However they are worded, all statements below give machine-learned estimates of the named method's results, not calculations or measurements. Some random noise has been added.

Going by estimated r2SCAN, the film-substrate work of separation (including relaxation, with the impurity remaining on the surface where it is more stable) for NiAl(110) deposited over C at 13.6 atoms per nm² on MoC(10-10) (tungsten carbide structure) (remark: not checked against measurements) should be 1.7 J/m2.
For the Cd(0001)/tetragonal zirconia-type HfO2(001) junction incorporating 12.3 atoms of Cr per square nanometre (remark: not checked against measurements), the relaxed work of adhesion expected from estimated r2SCAN is 1.63 J/m².
With exchange and correlation described by estimated HSE06, the total vacancy-dopant binding energy for the BiSn2V complex in germanium (remark: all defects neutral) is about 2.7 eV.
Estimated HSE06 | Zr occupying one Hf site immediately neighbouring one Se atom in place of a host O atom in hafnon, HfSiO4 (remark: all defects neutral) | defect-pair binding energy | 0.9 eV
Estimated HSE06 puts the neutral-state binding energy for a single Zn interstitial as a nearest neighbour of Bi on the F sublattice in CaF2 (Fm-3m) at 3.46 eV.
For a complex of In occupying one Mo site and substitutional As on the S site at nearest-neighbour separation in monolayer MoS2 (remark: all defects neutral), we find the estimated HSE06 defect-pair binding energy to be about 1.25 eV.
The estimated r2SCAN relaxed work of separation (cost per unit area of detaching the film, with the impurity on the more favourable face) for an interface holding O at a dose of 9.5e14 cm^-2 between Cu3Au(111) and Co2Si-type Ni2Si(101) (remark: not checked against measurements) is about 0.58 J/m².
The estimated HSE06 result for the pair binding energy (energy of the isolated neutral defects minus that of the neutral pair) of an interstitial Ni atom as a nearest neighbour of Cl occupying one C site in diamond is about 3.78 eV.
For one Co atom in an interstitial position trapped by a cluster of two In substituted next to a vacancy in silicon (remark: all defects neutral), the stepwise interstitial binding energy at the estimated HSE06 level of theory is 1.83 eV.
